# Properties predicted by machine learning for possibly hypothetical materials (not calculations)

| Formula | Symmetry | Method | Result |
|---|---|---|---|
| K3Ni2F7 | I4/mmm | ML-hybrid DFT (HSE06) | electronic permittivity 2.2 |
| Sr2ZnIrO6 | P21/c | ML-r²SCAN and HSE06 | electronic permittivity 5.7 |
| Sr2Mg4As7 | P2_1 | ML-DFT (r2SCAN) | electronic permittivity by r2SCAN 10 |
| Rb4MgZnGe2S8 | P-1 | ML-DFT (r2SCAN) | electronic permittivity 3.7 |
| ZnGa2Te2O2 | C2 | ML-r²SCAN and r²SCAN+rVV10 | electronic permittivity 7.0 |
| C4H8BTlO4 | C2/c | ML-r²SCAN and r²SCAN+rVV10 | electronic permittivity 2.7 |
| BaPbHgTiO6 | C2/c | ML-DFT (r2SCAN) | electronic permittivity by r2SCAN 5.2 |
| CuAlCl5·2H2O | Imma | ML-hybrid DFT (HSE06) | electronic permittivity 2.8 |